Estimates for ideal, clean interfaces

With estimated r2SCAN+rVV10, we obtain for Ge2Sb2Te5 (0001) (P-3m1) with a Mo2B (211) (I4/mcm) overlayer (remark: this method failed a lab check: work of separation) a work of separation W_sep of 2.03 J/m².